Surrogate-model predictions

Q: What does estimated HSE06 hybrid DFT give for a substitutional Li impurity at the Ga site adjacent to a substitutional Sn impurity at the Ga site in wurtzite GaN?
A: The complex binding energy (positive if bound) for (Li_Ga-Sn_Ga)^-1 from Li_Ga^-2 + Sn_Ga^+1 is 1.01 eV.

Q: What does surrogate HSE06 hybrid DFT give for a C interstitial defect adjacent to a Cr interstitial defect in quartz (SiO2) (space group P3_221, no. 154)?
A: The complex binding energy (positive if bound) for (C_i-Cr_i)^+2 from C_i^+1 + Cr_i^+1 is 0.43 eV.

Q: What does ML-estimated HSE06 hybrid DFT give for a substitutional As impurity at the In site adjacent to a substitutional Cl impurity at the P site in zinc blende InP?
A: The complex binding energy (positive if bound) for (As_In-Cl_P)^0 from As_In^0 + Cl_P^0 is 1.26 eV.

Task: estimate the surrogate HSE06 hybrid DFT result for Ti on Hf's site next to interstitial Na in HfO2 (space group Pca21).
Answer: complex binding energy (positive if bound) for neutral defects 2.61 eV

Task: estimate the ML-estimated HSE06 hybrid DFT result for a Sn substitutional adjacent to a Cu interstitial defect in cubic diamond (C).
Answer: complex binding energy (positive if bound) for (Sn_C-Cu_i)^+1 from Sn_C^0 + Cu_i^+1 0.01 eV

Task: estimate the estimated HSE06 hybrid DFT result for a substitutional Cl impurity at the S site adjacent to a Na interstitial defect in tungstenite (WS2) (space group P6_3/mmc, no. 194).
Answer: complex binding energy (positive if bound) for (Cl_S-Na_i)^0 from Cl_S^0 + Na_i^+1 + e⁻ 0.05 eV

Q: What does ML-predicted HSE06 hybrid DFT give for a substitutional Pt impurity at the C site adjacent to a H interstitial defect in 4H-SiC?
A: The complex binding energy (positive if bound) for (Pt_C-H_i)^+3 from Pt_C^+2 + H_i^+1 is 0.2 eV.

Q: What does ML-HSE06 hybrid DFT give for a Mg-vacancy complex in c-Si?
A: The complex binding energy (positive if bound) for (Mg_Si-V_Si)^0 from Mg_Si^0 + V_Si^0 is 2.76 eV.

Q: What does ML-estimated HSE06 hybrid DFT give for a substitutional C impurity at the N site adjacent to a substitutional K impurity at the Si site in beta-Si3N4 (space group P6_3/m, no. 176)?
A: The complex binding energy (positive if bound) for (C_N-K_Si)^-1 from C_N^0 + K_Si^-1 is 1.94 eV.

Task: estimate the estimated HSE06 hybrid DFT result for a N-on-B antisite defect adjacent to a substitutional Nb impurity at the B site in h-BN.
Answer: complex binding energy (positive if bound) for (N_B-Nb_B)^+2 from N_B^+1 + Nb_B^+1 0.82 eV

Q: What does ML-predicted HSE06 hybrid DFT give for Ga on Ge's site next to P on Ge's site in zinc-blende SiGe (space group F-43m) (an ordered alloy)?
A: The complex binding energy (positive if bound) for (Ga_Ge-P_Ge)^0 from Ga_Ge^-1 + P_Ge^+1 is 0.35 eV.

Task: estimate the estimated HSE06 hybrid DFT result for a substitutional La impurity at the Zr site adjacent to a Cr interstitial defect in ordered Hf0.5Zr0.5O2 (space group Pc, no. 7) (an ordered alloy).
Answer: complex binding energy (positive if bound) for neutral defects 3.5 eV

Task: estimate the ML-estimated HSE06 hybrid DFT result for a substitutional Hf impurity at the Al site adjacent to a substitutional Nb impurity at the La site in rhombohedral LaAlO3 (space group R-3c, no. 167).
Answer: complex binding energy (positive if bound) for (Hf_Al-Nb_La)^0 from Hf_Al^+1 + Nb_La^-1 0.54 eV

Task: estimate the ML-HSE06 hybrid DFT result for W on In's site next to interstitial C in bixbyite In2O3 (space group Ia-3).
Answer: complex binding energy (positive if bound) for (W_In-C_i)^+7 from W_In^+3 + C_i^+4 -3.74 eV

Task: estimate the ML-HSE06 hybrid DFT result for a substitutional Hf impurity at the Al site adjacent to a Cr interstitial defect in w-AlN.
Answer: complex binding energy (positive if bound) for (Hf_Al-Cr_i)^+2 from Hf_Al^+1 + Cr_i^+1 -0.22 eV

Q: What does surrogate HSE06 hybrid DFT give for a missing W atom adjacent to a Li interstitial defect in 2H-WSe2?
A: The complex binding energy (positive if bound) for (V_W-Li_i)^0 from V_W^-1 + Li_i^+1 is 0.69 eV.